CaY$_{12}$Co$_6$ in Im$\bar{3}$, #204
functional: ML-r²SCAN
energy of formation: 0.00 eV per atom

SrInBiPd$_{10}$Au$_8$ in P4/mmm, #123
functional: ML-r²SCAN
bulk modulus: 140 GPa

Ba9Mg3In3P4RhS28 in Pnma, (102) surface, from the bulk band edges
functional: ML-r2SCAN+rVV10
ionization potential: 4.96 eV

Se$_{0.47}$Te$_{0.41}$Ge$_{0.12}$ glass
functional: ML-r2SCAN+rVV10
remark: a learned potential made the glass
Young's modulus: 16.3 GPa

RbUSbO$_6$ in P4$_1$, #76
functional: ML-r²SCAN
hole mass: 3.8 m_e

ScPt in contact with diamond (111)
functional: ML-r2SCAN with HSE06 band edges
remark: this method failed a lab check
electron barrier: 4.21 eV

silicon tungsten oxynitride glass (Si$_{0.81}$W$_{0.19}$O$_{0.876}$N$_{0.876}$)
functional: ML-r2SCAN+rVV10
remark: a learned potential made the glass
formation energy: -1.80 eV/atom

Hf$_7$Nb$_3$ in P2$_1$/m, #11
functional: ML-r²SCAN
estimated band gap: 0.00 eV